Predictions of a model fitted to DFT for known or invented materials.

amorphous Si71Sr21Ti8 oxide by ML-r2SCAN (remark: a learned potential made the glass) → formation energy -3.03 eV/atom
a-SiScTiO$_{x}$ (Si:Sc:Ti = 69:21:10) by ML-r2SCAN (remark: a learned potential made the glass) → formation energy -3.07 eV/atom
a-SiTiMgO$_{x}$ (Si:Ti:Mg = 44:29:27) by ML-r2SCAN (remark: a learned potential made the glass) → formation energy -2.97 eV/atom
a-GeS (atomic ratio Ge:S = 50:50) by ML-r²SCAN+D3 (remark: a learned potential made the glass) → formation energy -0.18 eV/atom
a-Sr-Si-O-N (cation ratio Sr:Si = 78:22, N/(N+O) = 0.25) by ML-r2SCAN (remark: a learned potential made the glass) → formation energy -2.39 eV/atom
a-Ge–Sb–Se (38 at.% Ge, 9 at.% Sb and 53 at.% Se) by ML-r²SCAN+D3 (remark: a learned potential made the glass) → formation energy -0.13 eV/atom
a-Sc-Si-Ta-Al-O-N (cation ratio Sc:Si:Ta:Al = 41:34:16:9, N/(N+O) = 0.23) by ML-r2SCAN (remark: a learned potential made the glass) → formation energy -2.75 eV/atom
a-Si-Y-Ti-O-N (cation ratio Si:Y:Ti = 61:22:17, N/(N+O) = 0.27) by ML-r2SCAN (remark: a learned potential made the glass) → formation energy -2.60 eV/atom
amorphous Al58As42 oxide by ML-r2SCAN (remark: a learned potential made the glass) → formation energy -2.63 eV/atom
a-Si–Se (13 at.% Si and 87 at.% Se) by ML-r²SCAN+D3 (remark: a learned potential made the glass) → formation energy -0.09 eV/atom
a-LaSiTiO$_{x}$ (La:Si:Ti = 63:21:16) by ML-r2SCAN (remark: a learned potential made the glass) → formation energy -3.46 eV/atom
amorphous Si76Sc14Ti10 oxynitride with 29% N by ML-r2SCAN (remark: a learned potential made the glass) → formation energy -2.42 eV/atom
amorphous Ge25Si6Te49Se20 by ML-r²SCAN+D3 (remark: a learned potential made the glass) → formation energy -0.03 eV/atom
amorphous Si8Ga6Ge10Se76 by ML-r²SCAN+D3 (remark: a learned potential made the glass) → formation energy -0.21 eV/atom
a-Si-Sr-O-N (cation ratio Si:Sr = 55:45, N/(N+O) = 0.24) by ML-r2SCAN (remark: a learned potential made the glass) → formation energy -2.66 eV/atom
a-Y-Si-O-N (cation ratio Y:Si = 52:48, N/(N+O) = 0.21) by ML-r2SCAN (remark: a learned potential made the glass) → formation energy -2.97 eV/atom